Surrogate-model predictions for known or invented materials

crystal, theory, remark, predicted Tauc-plot optical bandgap [eV]
amorphous Te₆₅Se₃₂Ge₃, ML-r²SCAN with HSE06's shift, a learned potential made the glass; this method failed a lab check, 0.6
amorphous Ti34Si33Al28P5 oxide, ML-r²SCAN with HSE06's shift, a learned potential made the glass; this method failed a lab check, 4.5
amorphous Hf67Sc22Al11 oxynitride with 43% N, ML-r²SCAN with HSE06's shift, a learned potential made the glass; this method failed a lab check, 3.4
amorphous Li₂O-doped SiO₂ (4.7 mol% Li₂O), ML-r²SCAN with HSE06's shift, a learned potential made the glass; this method failed a lab check, 7.7
amorphous Ta₂O₅-SiO₂-Al₂O₃ (molar ratio 33.3:58.2:8.5), ML-r²SCAN with HSE06's shift, a learned potential made the glass; this method failed a lab check, 5.0
amorphous Hf₀.₄₄Zr₀.₃₁Al₀.₂₅ON₀.₅₉, ML-r²SCAN with HSE06's shift, a learned potential made the glass; this method failed a lab check, 3.5
amorphous Nb₂O₅-ZrO₂ (molar ratio 51.5:48.5), ML-r²SCAN with HSE06's shift, a learned potential made the glass; this method failed a lab check, 4.2
amorphous S₄₂Te₂₇As₁₆Se₁₅, ML-r²SCAN with HSE06's shift, a learned potential made the glass; this method failed a lab check, 1.1
amorphous Al49Hf30Y21 oxynitride with 50% N, ML-r²SCAN with HSE06's shift, a learned potential made the glass; this method failed a lab check, 3.7
amorphous Se₈₀Si₂₀, ML-r²SCAN with HSE06's shift, a learned potential made the glass; this method failed a lab check, 1.8
amorphous Ta75P15Ti10 oxide, ML-r²SCAN with HSE06's shift, a learned potential made the glass; this method failed a lab check, 4.5
amorphous Lu₂O₃/SiO₂-doped Al₂O₃ (7.8 mol% Lu₂O₃ and 5.8 mol% SiO₂), ML-r²SCAN with HSE06's shift, a learned potential made the glass; this method failed a lab check, 5.7
amorphous Y₂O₃-ZrO₂-HfO₂ (molar ratio 29.9:44.2:26), ML-r²SCAN with HSE06's shift, a learned potential made the glass; this method failed a lab check, 5.3
amorphous HfO₂-Sc₂O₃-ZrO₂-TiO₂ (molar ratio 73.8:7:15:4.3), ML-r²SCAN with HSE06's shift, a learned potential made the glass; this method failed a lab check, 4.8
amorphous P₂O₅-SiO₂ (molar ratio 37.9:62.1), ML-r²SCAN with HSE06's shift, a learned potential made the glass; this method failed a lab check, 7.6
amorphous WO₃-Y₂O₃ (molar ratio 67.5:32.5), ML-r²SCAN with HSE06's shift, a learned potential made the glass; this method failed a lab check, 4.4
amorphous La₂O₃-SiO₂-Al₂O₃ (molar ratio 35:54:10.9), ML-r²SCAN with HSE06's shift, a learned potential made the glass; this method failed a lab check, 6.2
amorphous Te₃₉S₃₂Se₁₇Ge₁₂, ML-r²SCAN with HSE06's shift, a learned potential made the glass; this method failed a lab check, 0.9
amorphous Se₃₉Ba₂₆Si₂₅Ge₁₀, ML-r²SCAN with HSE06's shift, a learned potential made the glass; this method failed a lab check, 2.0
amorphous Te₆₉Se₂₃Si₈, ML-r²SCAN with HSE06's shift, a learned potential made the glass; this method failed a lab check, 0.7
"amorphous K₂O-PbO-Ga₂O₃ (18.2 mol% PbO and 8.2 mol% Ga₂O₃, balance K₂O)", ML-r²SCAN with HSE06's shift, a learned potential made the glass; this method failed a lab check, 2.8
amorphous Nb₂O₅-TeO₂-La₂O₃ (molar ratio 37:55.1:8), ML-r²SCAN with HSE06's shift, a learned potential made the glass; this method failed a lab check, 3.8
amorphous S₅₉Ge₂₅Se₁₆, ML-r²SCAN with HSE06's shift, a learned potential made the glass; this method failed a lab check, 2.2
amorphous GeO₂-SiO₂-B₂O₃-P₂O₅ (molar ratio 43.9:34.1:14:7.9), ML-r²SCAN with HSE06's shift, a learned potential made the glass; this method failed a lab check, 5.7